Surrogate-model predictions for real and hypothetical materials (not simulated directly).

With ML-r2SCAN+rVV10, we obtain for amorphous Zn70Hf13Bi10Si7 oxide (remark: a learned potential made the glass) an energy of formation ΔEf of -2.04 eV per atom. Calculations on amorphous Zr94Ti6 at 2.202 g/cm³ with ML-r2SCAN+rVV10 (remark: a learned potential made the glass) yield an energy of formation ΔEf of 0.21 eV per atom.